Surrogate-model predictions

{"compound": "baddeleyite (ZrO2)", "system": "nickel replacing a zirconium atom beside fluorine substituting for oxygen", "method": "estimated HSE06", "remark": "shallow levels aren't counted", "transition level above valence band (+1/0) [eV]": 1.27}
{"compound": "α-GaN", "system": "one La atom in place of a host Ga atom with the N monovacancy as its nearest neighbour", "method": "surrogate HSE06", "fixed-charge binding energy for La_Ga(0) + v_N(+1) → La_Ga–v_N(+1) [eV]": 0.99}
{"compound": "4H-SiC", "system": "nearest-neighbor pair of a K_i interstitial and Ti in place of one C atom", "method": "estimated HSE06", "remark": "shallow levels aren't counted", "ε(+2/+1) − E_V [eV]": 0.49}
{"compound": "Al2O3", "space_group": "C2/m", "system": "interstitial Ta atom in charge state +5, θ-phase", "method": "ML-r2SCAN", "migration barrier [eV]": 2.23}
{"compound": "zinc-blende InP", "system": "Be_In-S_P pair", "method": "surrogate HSE06", "complex binding energy, Be_In(-1) + S_P(+1) → Be_In–S_P(0) [eV]": 0.43}
{"compound": "zinc-blende ZnSe", "space_group": "F-43m", "system": "Cl atom occupying a Se site paired with Si in place of one Zn atom", "method": "surrogate HSE06", "remark": "shallow levels aren't counted", "transition level below conduction band (+3/+1) [eV]": 1.21}
{"compound": "AlAs", "system": "interstitially diffusing Si, q = 0, zinc-blende", "method": "estimated HSE06", "migration barrier [eV]": 0.91}
{"compound": "rutile SnO2", "system": "B replacing a Sn atom paired with substitutional Ca on the Sn sublattice", "method": "ML-predicted HSE06", "complex binding energy, B_Sn(+1) + Ca_Sn(0) → B_Sn–Ca_Sn(+1) [eV]": 1.8}
{"compound": "GaAs", "space_group": "F-43m", "system": "Cl on As moving with a neighbouring V_As in the -1 charge state, zinc-blende", "method": "estimated HSE06", "migration energy [eV]": 2.52}
{"compound": "α-quartz SiO2", "system": "interstitial K next to interstitial Li", "method": "ML-predicted HSE06", "fixed-charge binding energy (q = 0) [eV]": 2.09}
{"compound": "monoclinic HfO2", "system": "Mn_Hf-Sn_Hf pair", "method": "ML-HSE06", "remark": "shallow levels aren't counted", "transition level above valence band (-1/-2) [eV]": 2.82}
{"compound": "beta-Si3N4", "space_group": "P63/m", "system": "Ge on Si's site next to interstitial vanadium (V, which isn't a vacancy)", "method": "ML-estimated HSE06 hybrid DFT", "binding energy E_b for p-type limit, E_F = E_v (positive = bound) [eV]": 0.05}
{"compound": "MgO", "space_group": "Fm-3m, No. 225", "system": "vanadium at an interstitial site adjacent to the Mg vacancy", "method": "surrogate DFT-HSE06", "E_bind for EF = Ev + Eg/2 (positive means attraction) [eV]": 3.29}
{"compound": "silicon", "system": "La at a site normally held by Si immediately neighbouring a single Ag atom replacing Si", "method": "surrogate HSE06", "remark": "shallow levels aren't counted", "0/-1 charge-state transition energy above the VBM [eV]": 0.98}
{"compound": "Cu", "space_group": "Fm-3m", "system": "vacancy-mediated hafnium diffusion, fcc, on Cu's site, paired with a vacancy of Cu", "method": "ML-estimated r2SCAN", "migration barrier [eV]": 0.9}
{"compound": "wurtzite AlN", "system": "arsenic on the aluminum site paired with a nitrogen interstitial", "method": "ML-predicted HSE06", "binding energy of the -3 complex [eV]": 1.39}